Machine-learning estimates, not calculations

crystal & space group & system & theory & remark & result \\
\hline
InGaZnO4 & P2/m & substitutional Sb on the In site immediately neighbouring B substituting for Zn, an ordered alloy & surrogate HSE06 & - & binding energy (positive if they attract) (Fermi level at mid-gap) -0.43 eV \\
wurtzite GaN & - & nearest-neighbor pair of interstitial O and a Co interstitial & estimated HSE06 & - & binding energy of the complex formed via Co_i(+1) + O_i(0) → Co_i–O_i(+1) 0.9 eV \\
germanium & - & beryllium at a germanium site paired with silicon replacing a germanium atom & estimated HSE06 & - & binding energy (Fermi level at the valence band's top) -0.11 eV \\
cubic BN & - & S at a N site paired with a Mn_i interstitial & ML-estimated HSE06 & - & binding energy (positive if they attract) (between neutral defects) 1.68 eV \\
HfZrO4 & Pc & W substituting for Zr directly beside Mn substituting for Hf, an ordered alloy & ML-HSE06 & - & energy gain upon Mn_Hf(+2) + W_Zr(+2) → Mn_Hf–W_Zr(+4) -0.3 eV \\
zinc-blende AlAs & - & Mg_Al-Mg_Al complex & ML-predicted HSE06 & - & energy lowering upon pairing, Mg_Al(-1) + Mg_Al(-1) → Mg_Al–Mg_Al(-2) -0.37 eV \\
beta-Si3N4 & P63/m & Zn on the Si site beside Be substituting for Si & estimated HSE06 & - & binding energy (positive if they attract) (Be_Si(-1) + Zn_Si(0) → Be_Si–Zn_Si(-1)) 0.74 eV \\
zinc-blende GaSb & - & Be on Ga's site next to interstitial Fe & ML-predicted HSE06 & - & binding energy with pair and constituents neutral 0.67 eV \\
β-Ga2O3 & - & yttrium substituting for gallium next to substitutional yttrium on the gallium sublattice & ML-predicted HSE06 & - & fixed-charge binding energy (q = 0) -0.02 eV \\
rutile TiO2 & P42/mnm & complex of As replacing an O atom and an extra, interstitial Co atom & ML-HSE06 & - & binding energy with the Fermi level at mid-gap -0.06 eV \\
SiC & P63mc & interstitial Cu diffusion, 4H, charge 0 & ML-estimated r2SCAN & - & activation energy for migration 0.97 eV \\
In0.5Ga0.5As, with In and Ga in alternate (001) planes (the real alloy is mostly random) & - & Fe substituting for In and the S_As substitutional defect on neighbouring sites & ML-estimated HSE06 & - & association energy for Fe_In(-1) + S_As(+1) → Fe_In–S_As(0) 0.54 eV \\
HfSiO4 & I41/amd & one In atom in place of a host Si atom and the Al-on-Si substitution side by side & ML-predicted HSE06 & - & complex binding energy for total charge +2 0.34 eV \\
alpha-SnO & P4/nmm & nearest-neighbour configuration of Ba on the Sn sublattice and the Sn monovacancy & estimated HSE06 & - & binding energy when E_F lies at the valence band's top 0.79 eV \\
bulk 2H-WS2 & - & Al on W's site next to Ta on W's site & ML-HSE06 & shallow levels aren't counted & -1/-2 charge-state transition energy above the VBM 0.35 eV \\
monoclinic HfO2 & P21/c & substitutional W on the Hf site in the first coordination shell of one Te atom in place of a host O atom & surrogate HSE06 & - & binding energy (Fermi level at mid-gap) 0.82 eV \\